Predictions of a model fitted to DFT for materials that may not exist

compound, functional, shortest nearest-neighbor distance across the interface [Å]
rhombohedral Ge₄As₂Te₇ (0001) on a hexagonal CuScO₂ (112̄0) substrate, ML-r2SCAN+rVV10, 2.9